Machine-learning estimates, not calculations

Diffusion of Ga-site Ti via Ga vacancies in GaSb (singly positive) was studied in ML-predicted r²SCAN, where its migration barrier equals 1.78 eV.
Ti migration by the interstitial mechanism in InP (space group F-43m) (zinc-blende, charge +3) was studied in ML-estimated HSE, where its migration barrier equals 1.7 eV.
Diffusion of Zn-site Si via Zn vacancies in ZnSe (doubly negative) was studied in estimated r²SCAN, where its migration barrier equals 1.69 eV.
Sb$_\text{i}$ migration in fluorite-type CaF$_2$ (singly positive) was studied in ML-estimated HSE, where its migration barrier equals 1.15 eV.
Within ML-predicted r²SCAN, Co$_\text{i}$ migration in ordered zinc-blende In$_{0.5}$Ga$_{0.5}$As (triply positive) is found to have a migration barrier of 0.81 eV.
Within ML-predicted HSE, Cu migration by the interstitial mechanism in AlAs (space group F-43m) (zinc-blende, charge 0) is found to have a migration barrier of 0.39 eV.
Within ML-estimated HSE, diffusion of Be-site Na via Be vacancies in wurtzite BeO (triply negative) is found to have a migration barrier of 2.21 eV.
Within ML-estimated r²SCAN, Ca$_\text{i}$ migration in bulk 2H-MoS$_2$ (doubly positive) is found to have a migration barrier of 1.38 eV.
In$_\text{i}$ migration in ZnO (singly positive) was studied in ML-predicted r²SCAN, where its migration barrier equals 0.77 eV.
Mn migration by the interstitial mechanism in SiC (space group F-43m) (3C, charge 0) was studied in estimated HSE, where its migration barrier equals 2.35 eV.
Within ML-r²SCAN, S$_\text{i}$ migration in ZnTe (doubly negative) is found to have a migration barrier of 1.32 eV.
Within ML-estimated HSE, W$_\text{i}$ migration in bixbyite In$_2$O$_3$ (singly positive) is found to have a migration barrier of 1.67 eV.
Hf$_\text{i}$ migration in cuprite Cu$_2$O (singly positive) was studied in estimated r²SCAN, where its migration barrier equals 0.81 eV.
Diffusion of Al-site Ag via Al vacancies in AlN (net charge -5) was studied in ML-estimated r²SCAN, where its migration barrier equals 2.33 eV.
Within ML-predicted HSE, Nb$_\text{i}$ migration in rhombohedral TaLiO$_3$ (triply positive) is found to have a migration barrier of 2.72 eV.
Ga$_\text{i}$ migration in rhombohedral AlLaO$_3$ (singly positive) was studied in surrogate r²SCAN, where its migration barrier equals 1.18 eV.
Within surrogate r²SCAN, I migration by the vacancy mechanism in Sc2O3 (space group Ia-3) (bixbyite, on O's site, paired with a vacancy of O, charge +1) is found to have a migration barrier of 2.9 eV.
Cr$_\text{i}$ migration in zinc-blende BAs (net charge 0) was studied in surrogate HSE, where its migration barrier equals 2.31 eV.
Diffusion of Mg-site Fe via Mg vacancies in MgO (triply negative) was studied in surrogate r²SCAN, where its migration barrier equals 1.8 eV.
Within ML-estimated r²SCAN, Pt migration by the interstitial mechanism in ZrO2 (space group P42/nmc) (tetragonal, charge +2) is found to have a migration barrier of 1.94 eV.
Within ML-r²SCAN, Ge migration by the interstitial mechanism in HfSiO4 (space group I41/amd) (zircon-type, charge +2) is found to have a migration barrier of 0.94 eV.
Diffusion of N-site S via N vacancies in orthorhombic Si$_2$N$_2$O (doubly negative) was studied in ML-estimated r²SCAN, where its migration barrier equals 4.66 eV.
Within surrogate r²SCAN, Ga$_\text{i}$ migration in anatase TiO$_2$ (singly positive) is found to have a migration barrier of 0.96 eV.
Within ML-estimated r²SCAN, diffusion of N-site Mn via N vacancies in rock-salt ZrN is found to have a migration barrier of 3.81 eV.
Within ML-r²SCAN, S migration by the interstitial mechanism in Al2O3 (space group R-3c) (corundum, charge 0) is found to have a migration barrier of 1.5 eV.
Ca$_\text{i}$ migration in orthorhombic YF$_3$ (doubly positive) was studied in ML-estimated HSE, where its migration barrier equals 1.55 eV.
Within ML-HSE, Al$_\text{i}$ migration in diamond-cubic C (net charge 0) is found to have a migration barrier of 1.57 eV.
Diffusion of Zn-site Hf via Zn vacancies in zinc-blende ZnS (singly negative) was studied in ML-estimated r²SCAN, where its migration barrier equals 1.59 eV.
I$_\text{i}$ migration in β-Si$_3$N$_4$ (triply positive) was studied in ML-predicted HSE, where its migration barrier equals 0.56 eV.
Sb$_\text{i}$ migration in tetragonal SnO (net charge +5) was studied in estimated r²SCAN, where its migration barrier equals 1.49 eV.
Diffusion of Mo-site F via Mo vacancies in Mo was studied in surrogate r²SCAN, where its migration barrier equals 1.18 eV.
Zr$_\text{i}$ migration in Si (net charge +4) was studied in surrogate HSE, where its migration barrier equals 1.71 eV.